crystal	theory	remark	formation energy E_f [eV atom⁻¹]
amorphous La55Si45 oxynitride with 8% N	ML-DFT (r2SCAN)	a learned potential made the glass	-3.25